Estimated by a model fitted to DFT

ML-predicted r²SCAN+rVV10 run on monoclinic Ni3Sn4(100)/orthorhombic Bi2GeO5(110) junction (remark: this method failed a lab check: work of separation) finished: interfacial work of separation = 1.41 J m-2